Machine-learning estimates, not calculations

| formula | space group | case | method | remark | result |
|---|---|---|---|---|---|
| hexagonal BN | - | migration of the selenium interstitial, q = -2 | ML-r²SCAN | - | migration barrier 0.3 eV |
| wurtzite GaN | P6_3mc | molybdenum-for-gallium substitution next to a copper-for-gallium substitution | ML-HSE06 | - | pairing energy (energy cost of separating the pair) for neutral pair from neutral constituents 3.47 eV |
| w-AlN | - | scandium-for-aluminum substitution next to a manganese-for-aluminum substitution | surrogate HSE06 | shallow levels aren't counted | trap level E_t − E_v (+/0) 1.3 eV |
| rock-salt TiN | - | oxygen–vacancy pair moving on the titanium sublattice | estimated r²SCAN | - | migration barrier 4.1 eV |
| alpha-quartz SiO2 | P3221 | Sn on Si's site next to interstitial K | estimated HSE06 | - | pairing energy (energy cost of separating the pair) for neutral pair from neutral constituents 2.67 eV |
| 4H-SiC | - | lanthanum–vacancy pair moving on the carbon sublattice, q = -1 | estimated HSE06 | - | migration barrier 4.76 eV |
| ordered Hf0.5Zr0.5O2 | Pc | yttrium-for-hafnium substitution next to a selenium-for-oxygen substitution, an ordered alloy | ML-estimated HSE06 | - | pairing energy (energy cost of separating the pair) for Se_O (q = -2) + Y_Hf (q = -1) ⇌ (Se_O–Y_Hf) (q = -3) 0.06 eV |
| θ-Al2O3 | - | tin-for-aluminum substitution next to an iodine-for-oxygen substitution | ML-HSE06 | - | pairing energy (energy cost of separating the pair) for neutral pair from neutral constituents 2.68 eV |
| cuprite Cu2O | - | migration of the palladium interstitial, q = +2 | surrogate r²SCAN | - | migration barrier 0.83 eV |
| monoclinic ZrO2 | P2_1/c | antimony-for-zirconium substitution next to a fluorine-for-oxygen substitution | surrogate HSE06 | - | pairing energy (energy cost of separating the pair) for neutral pair from neutral constituents 2.25 eV |
| monoclinic HfO2 | - | niobium-for-hafnium substitution next to a beryllium-for-hafnium substitution | estimated HSE06 | - | pairing energy (energy cost of separating the pair) for Fermi level in the middle of the gap 0.78 eV |
| diamond cubic Si | Fd-3m | vanadium in an interstitial position next to nickel in an interstitial position | surrogate HSE06 | shallow levels aren't counted | trap level E_t − E_v (+/0) 0.89 eV |